- Al2Ru3Si4 (P-62m, No. 189), (10-10) slab: ML-DFT (r2SCAN) r²SCAN adsorption energy of NH3 -1.15 eV
- Sr(NH2)2 (strontium amide) (P2_1/c, No. 14), (001) slab: ML-DFT (r2SCAN) surface energy γ 0.22 J m-2
- R-3m LiPb(10-11) on Fm-3m Au(110): ML-r²SCAN+rVV10 (remark: this method failed a lab check) work of interfacial separation 2.05 J m-2
- MgS (100) (Fm-3m)/LaOBr (001) (P4/nmm) heterojunction: ML-r²SCAN+rVV10 with HSE06 band edges VBM of MgS relative to LaOBr 2.01 eV
- ZrAl3 deposited on AlGaAs2 (110): ML-r²SCAN with HSE06 band edges (remark: this method failed a lab check) electron Schottky barrier 0.77 eV
- Pd2SnTi (Fm-3m, No. 225): ML-hybrid DFT (HSE06) predicted VBM–CBM gap 0.00 eV
- Au3BaIn3Sr2 (Amm2, No. 38): ML-DFT (r2SCAN) room-temperature resistivity 49 uOhm cm
- Cu3Ir (P4_2/mnm, No. 136), (111) slab: an ML model of the study of adsorption in HSE06+D4 (starting from r²SCAN's structures) adsorption energy E_ads of OH calculated using HSE06 with the D4 dispersion correction -0.26 eV
- Zr3Si2Sn6TeAsSe3 (Pmmn): ML-r²SCAN+rVV10 elastic shear modulus 48.1 GPa
- AgCdGa4LaMg (P-62m, No. 189), (11-21) slab: an ML model of the study of adsorption in HSE06+D4 (starting from r²SCAN's structures) adsorption energy E_ads of CO calculated using HSE06 with the D4 dispersion correction -0.81 eV
- Ca4GeN4 (P2_1/c, No. 14), phosphorus interstitial: an ML model of the study of a defect (r²SCAN, against HSE06's band edges) (remark: further charges may be stable) mid-gap defect formation energy in the most favourable chemical-potential limit 3.35 eV
- Ag (metallic silver) (P6_3/mmc, No. 194), dilute Cu dopant: ML-DFT (r2SCAN) dissolution energy from the elemental solute 0.44 eV
- Hf9ReZn2 (P4/mmm, No. 123): ML-DFT (r2SCAN) plasma energy 2.90 eV
- Mo3O11Y (P2_1, No. 4): ML-DFT (r2SCAN) isotopically pure average lattice thermal conductivity at 300 K (r2SCAN, BTE) 0.94 W/m-K
- melt-quenched amorphous Ni59H19Si16N6 (2.179 g/cm3): ML-r²SCAN+rVV10 (remark: a learned potential made the glass) elastic modulus (E) 137 GPa
- CuTmS$_{2}$ (Pnma), Tm–Cu antisite pair, charge: 0: ML-r²SCAN+rVV10 swap energy ΔE_swap for two nearby atoms 3.29 eV